Rough figures, taken from calculations and perturbed at random.

Modelling the interface of In$_{0.4375}$Al$_{0.0625}$Ga$_{0.5}$As with indium phosphide, coherently strained to (001)-oriented InP with approximate HSE06+SOC, one finds that the valence band offset (In$_{0.4375}$Al$_{0.0625}$Ga$_{0.5}$As relative to InP) is 0.33 eV.
System: the interface of In$_{0.4375}$Ga$_{0.5625}$P with GaAs$_{0.125}$P$_{0.875}$, coherently strained to (110)-oriented AlAs$_{0.0625}$P$_{0.9375}$; functional: approximate HSE06+SOC; valence band offset (In$_{0.4375}$Ga$_{0.5625}$P relative to GaAs$_{0.125}$P$_{0.875}$): 0.20 eV.
Using approximate HSE06+SOC, we find that the valence band offset (MgTe relative to CdTe) for MgTe/CdTe on CdTe(110) is -0.8 eV.
Question: For AlAs0.5Sb0.5/In0.875Ga0.125As on InP(001), what is the valence band offset (AlAs$_{0.5}$Sb$_{0.5}$ relative to In$_{0.875}$Ga$_{0.125}$As) in approximate HSE06+SOC? Answer: about -0.22 eV.
Checked the approximate dielectric-dependent hybrid+SOC valence band offset (SrHfO$_3$ relative to BaSnO$_3$) for the interface of strontium hafnate with barium stannate, coherently strained to (001)-oriented BaSnO$_3$ and got about 0.07 eV.
For the valence band offset (AlAs$_{0.875}$Sb$_{0.125}$ relative to Al$_{0.8125}$Ga$_{0.1875}$As) for the interface of AlAs$_{0.875}$Sb$_{0.125}$ with Al$_{0.8125}$Ga$_{0.1875}$As, coherently strained to (001)-oriented AlAs, the approximate HSE06+SOC value is 0.0 eV.
As for the interface of β-Al$_{0.5}$In$_{0.5}$GaO$_3$ with β-AlGaO$_3$, coherently strained to (001)-oriented β-Ga$_2$O$_3$ (remark: this method failed a lab check: barrier for holes), the valence band offset (β-Al$_{0.5}$In$_{0.5}$GaO$_3$ relative to β-AlGaO$_3$) with approximate dielectric-dependent hybrid+SOC comes out at about 0.23 eV.
Estimated valence band offset (InAs relative to Al$_{0.375}$Ga$_{0.625}$As$_{0.0625}$Sb$_{0.9375}$) for InAs/Al0.375Ga0.625As0.0625Sb0.9375 on GaSb(110) (approximate HSE06+SOC): -0.30 eV.
The valence band offset (CdSe$_{0.125}$Te$_{0.875}$ relative to MgTe) that approximate HSE06+SOC assigns to the interface of CdSe$_{0.125}$Te$_{0.875}$ with magnesium telluride, coherently strained to (001)-oriented CdTe is 0.6 eV.
The table lists the approximate HSE06+SOC valence band offset (AlAs$_{0.875}$P$_{0.125}$ relative to GaAs$_{0.75}$P$_{0.25}$) for AlAs0.875P0.125/GaAs0.75P0.25 on GaAs(001) as about -0.57 eV.
Property: valence band offset (In$_{0.875}$Al$_{0.125}$As$_{0.8125}$Sb$_{0.1875}$ relative to In$_{0.0625}$Ga$_{0.9375}$Sb); system: the interface of In$_{0.875}$Al$_{0.125}$As$_{0.8125}$Sb$_{0.1875}$ with In$_{0.0625}$Ga$_{0.9375}$Sb, coherently strained to (001)-oriented GaSb; approximate HSE06+SOC value: about -0.57 eV.
For reference, the approximate HSE06+SOC valence band offset (In$_{0.75}$Ga$_{0.25}$As$_{0.25}$P$_{0.75}$ relative to InP) for In0.75Ga0.25As0.25P0.75/InP on InP(001) is 0.21 eV.
Applied to GaAs0.4375P0.5625/GaP on GaP(001), approximate HSE06+SOC gives the valence band offset (GaAs$_{0.4375}$P$_{0.5625}$ relative to GaP) as 0.48 eV.
The approximate dielectric-dependent hybrid+SOC functional places the valence band offset (LaSc$_{0.5}$In$_{0.5}$O$_3$ relative to BaSnO$_3$) for the interface of LaSc$_{0.5}$In$_{0.5}$O$_3$ with barium stannate, coherently strained to (001)-oriented Ba$_{0.5}$Pb$_{0.5}$ZrO$_3$ at about 0.4 eV.
If approximate HSE06+SOC is used for the interface of germanium with Si$_{0.4375}$Ge$_{0.5625}$, coherently strained to (001)-oriented Si$_{0.25}$Ge$_{0.75}$, the resulting valence band offset (Ge relative to Si$_{0.4375}$Ge$_{0.5625}$) is 0.19 eV.
Turning to the interface of cadmium telluride with In$_{0.9375}$Al$_{0.0625}$Sb, coherently strained to (110)-oriented InSb, the approximate HSE06+SOC valence band offset (CdTe relative to In$_{0.9375}$Al$_{0.0625}$Sb) amounts to about -0.6 eV.
For the interface of Al$_{0.3125}$Ga$_{0.6875}$N with In$_{0.125}$Ga$_{0.875}$N, coherently strained to (0001)-oriented GaN (remark: this method failed a lab check: barrier for holes), the valence band offset (Al$_{0.3125}$Ga$_{0.6875}$N relative to In$_{0.125}$Ga$_{0.875}$N) expected from approximate HSE06+SOC is -0.28 eV.
